# Neural-network predictions for known or invented materials (not first-principles results)

Calculations on BiAlSe3 (space group No. 40) with ML-r²SCAN and r²SCAN+rVV10 yield a refractive index of 2.77.

Calculations on KYMg4Se4S2 (space group P-3m1) with ML-HSE06 yield a refractive index of 2.09.